Estimated by a model fitted to DFT

Formula	System	Functional	Result
3C-SiC	one P atom in place of a host Si atom paired with N at an interstitial site at nearest-neighbour distance	ML-estimated HSE06	reaction energy gain for P_Si(+1) + N_i(-1) → P_Si–N_i(0) 0.99 eV
ferroelectric orthorhombic HfO2	nearest-neighbor pair of Si on the Hf site and Cd in place of one Hf atom	ML-HSE06	binding energy (attraction positive) for Cd_Hf(0) + Si_Hf(+1) → Cd_Hf–Si_Hf(+1) 0.84 eV